These calculated values have been blurred a little, so none is exact

| Formula | Symmetry | System | Theory | Remark | Result |
|---|---|---|---|---|---|
| anatase titanium(IV) oxide | - | H interstitial defect adjacent to Y on the Ti site | approximate hybrid DFT (HSE06) | - | binding energy (positive if they attract) (Y_Ti(0) + H_i(+1) → Y_Ti–H_i(+1)) 0.67 eV |
| w-aluminium nitride | - | vacancy on the N sublattice adjacent to O on the N site | approximate hybrid DFT (HSE06) | O_N–v_N(+4) may not be converged | transition level above valence band (+4/+2) 0.69 eV |
| orthorhombic yttrium(III) fluoride | - | Ni diffusing interstitially, q=+2, unpaired electrons: 2 | approximate DFT (r2SCAN) | - | migration barrier (along [0 1 0]) 1.68 eV |
| zinc-blende GaAs | F-43m | Zn on Ga's site next to interstitial H | approximate hybrid DFT (HSE06) | at or just beyond a band edge in HSE06 | transition level above valence band (0/-2) 1.18 eV |
| wurtzite zinc monoxide | - | Si on the Zn site adjacent to Cl on the O site | approximate hybrid DFT (HSE06) | - | binding energy (positive if they attract) (Fermi level at mid-gap) -1.81 eV |
| monoclinic hafnium(IV) oxide | P2$_{1}$/c | Ta on the Hf site adjacent to Ba on the Hf site | approximate hybrid DFT (HSE06) | - | transition level above valence band (-1/-2) 5.29 eV |
| zinc-blende indium monophosphide | - | vacancy-assisted diffusion of substitutional Se on P sites, q=0 | approximate DFT (r2SCAN) | - | migration barrier (in all three dimensions) 2.55 eV |
| alpha-quartz GeO2 | P3121 | Si on Ge's site next to Y on Ge's site | approximate hybrid DFT (HSE06) | Si_Ge–Y_Ge can rearrange into a lower defect; the host may rearrange around Si_Ge–Y_Ge(+1); Y_Ge can rearrange into a lower defect; the host may rearrange around Y_Ge(+1) | binding energy (positive if they attract) (Si_Ge(0) + Y_Ge(+1) → Si_Ge–Y_Ge(+1)) 0.32 eV |
| zinc-blende ZnS | - | vacancy on the S sublattice adjacent to Na on the Zn site | approximate hybrid DFT (HSE06) | - | binding energy (positive if they attract) (Fermi level at the conduction band's bottom) 0.06 eV |
| hafnon (hafnium(IV) silicate) | - | P on the Si site adjacent to B on the Si site | approximate hybrid DFT (HSE06) | - | binding energy (positive if they attract) (B_Si(-1) + P_Si(+1) → B_Si–P_Si(0)) 0.4 eV |
| C | Fd-3m | Al on C's site next to O on C's site | approximate hybrid DFT (HSE06) | - | binding energy (positive if they attract) (Al_C(-1) + O_C(+1) → Al_C–O_C(0)) 4.54 eV |
| α-gallium mononitride | - | F interstitial defect adjacent to In on the Ga site | approximate hybrid DFT (HSE06) | In_Ga–F_i can rearrange into a lower defect; F_i can rearrange into a lower defect | binding energy (positive if they attract) (In_Ga(0) + F_i(-1) → In_Ga–F_i(-1)) 0.1 eV |
| Al2O3 | C2/m | La migration by the vacancy mechanism, θ-phase, on Al's site, paired with a vacancy of Al, charge -3 | approximate DFT (r2SCAN) | The r2SCAN search in the smaller supercell gave a path whose top lies 0.3 eV above this path's highest saddle in that same cell | migration barrier (along [0 1 0]) 3.02 eV |
| rutile tin(IV) oxide | - | N on the O site adjacent to F on the O site | approximate hybrid DFT (HSE06) | F_O–N_O(+6) can rearrange into a lower defect; F_O–N_O(+6) may not be converged; F_O–N_O(+5) may not be converged; the host may rearrange around F_O–N_O(+5); the host may rearrange around F_O–N_O(+6) | transition level below conduction band (+6/+5) 2.71 eV |
| zinc-blende aluminium arsenide | - | vacancy on the As sublattice adjacent to Te on the As site | approximate hybrid DFT (HSE06) | Te_As–v_As can rearrange into a lower defect | transition level above valence band (+2/0) 0.55 eV |
| zinc-blende GaP | F-43m | vacancy of Ga next to interstitial H | approximate hybrid DFT (HSE06) | v_Ga can rearrange into a lower defect | binding energy (positive if they attract) (between neutral defects) 2.55 eV |
| In2O3 | Ia-3 | Br migration by the interstitial mechanism, bixbyite, charge +1 | approximate hybrid DFT (HSE06) | - | migration barrier (in all three dimensions) 1.59 eV |
| Ga2O3 | C2/m | Ge migration by the vacancy mechanism, β-phase, on Ga's site, paired with a vacancy of Ga, charge -2 | approximate DFT (r2SCAN) | - | migration barrier (along [0 1 0]) 3.06 eV |
| ordered Hf$_{0.5}$Zr$_{0.5}$O$_{2}$ | Pc | W on the Hf site adjacent to Al on the Zr site, an ordered alloy | approximate hybrid DFT (HSE06) | - | binding energy (positive if they attract) (Al_Zr(-1) + W_Hf(+1) → Al_Zr–W_Hf(0)) 0.23 eV |
| orthorhombic disilicon dinitride oxide | - | Ni diffusing interstitially, q=0 | approximate DFT (r2SCAN) | - | migration barrier (along [0 0 1]) 0.87 eV |
| magnesium monoxide | Fm$\bar{3}$m | N on the O site adjacent to F on the O site | approximate hybrid DFT (HSE06) | F_O–N_O(+4) may not be converged | binding energy (positive if they attract) (F_O(+1) + N_O(+3) → F_O–N_O(+4)) -1.04 eV |
| cubic yttrium sesquioxide | Ia$\bar{3}$ | Al on the Y site adjacent to Al on the Y site | approximate hybrid DFT (HSE06) | the host may rearrange around Al_Y–Al_Y(+2) | binding energy (positive if they attract) (Fermi level at the host's own trapped hole's level) -0.17 eV |
| zinc-blende boron nitride | - | As diffusing interstitially, q=-1 | approximate DFT (r2SCAN) | - | migration barrier (in all three dimensions) 6.52 eV |
| zinc-blende SiGe | F-43m | B on Si's site next to interstitial H, an ordered alloy | approximate hybrid DFT (HSE06) | B_Si–H_i(0) can rearrange into a lower defect; B_Si–H_i(-2) can rearrange into a lower defect; at or just beyond a band edge in HSE06 | transition level above valence band (0/-2) 0.45 eV |
| zinc-blende ZnSe | - | H interstitial defect adjacent to Li on the Zn site | approximate hybrid DFT (HSE06) | - | transition level above valence band (0/-2) 2.17 eV |
| CuAu-type In$_{0.5}$Ga$_{0.5}$As | - | Zn on the Ga site adjacent to C on the As site, an ordered alloy | approximate hybrid DFT (HSE06) | - | binding energy (positive if they attract) (C_As(-1) + Zn_Ga(-1) → C_As–Zn_Ga(-2)) -0.84 eV |
| cubic boron monoarsenide | F$\bar{4}$3m | vacancy on the B sublattice adjacent to C on the As site | approximate hybrid DFT (HSE06) | - | transition level above valence band (0/-1) 0.16 eV |
| 4H-carborundum | P6$_{3}$mc | O on the C site adjacent to N on the C site | approximate hybrid DFT (HSE06) | - | binding energy (positive if they attract) (N_C(+1) + O_C(0) + 2 e⁻ → N_C–O_C(-1)) 0.84 eV |
| InGaZnO4 | P2/m | Si on Ga's site next to Zn on Ga's site, an ordered alloy | approximate hybrid DFT (HSE06) | - | binding energy (positive if they attract) (Si_Ga(+1) + Zn_Ga(-1) → Si_Ga–Zn_Ga(0)) 0.44 eV |
| baddeleyite (zirconium(IV) oxide) | - | vacancy on the Zr sublattice adjacent to F on the O site | approximate hybrid DFT (HSE06) | the host may rearrange around F_O–v_Zr(0); F_O–v_Zr can rearrange into a lower defect; the host may rearrange around v_Zr(-1); v_Zr can rearrange into a lower defect | binding energy (positive if they attract) (F_O(+1) + v_Zr(-1) → F_O–v_Zr(0)) 1.28 eV |
| molybdenite (moly disulfide) | P6$_{3}$/mmc | vacancy on the S sublattice adjacent to Ti on the Mo site | approximate hybrid DFT (HSE06) | - | transition level below conduction band (-1/-2) 0.58 eV |
| hexagonal lanthanum sesquioxide | P$\bar{3}$m1 | Ge on the La site adjacent to Al on the La site | approximate hybrid DFT (HSE06) | - | transition level above valence band (+1/-1) 3.44 eV |